Values estimated by a neural network for possibly hypothetical materials

Crystal	Symmetry	Functional	Elastic constant C13 [GPa]
MgTi3Ir4	P4/mmm	ML-DFT (r2SCAN)	172
ScZr2GaC	P4/mmm	ML-DFT (r2SCAN)	56
SnZrMn	Fmmm	ML-DFT (r2SCAN)	49
InPt₄Ni	Cmmm	ML-DFT (r2SCAN)	179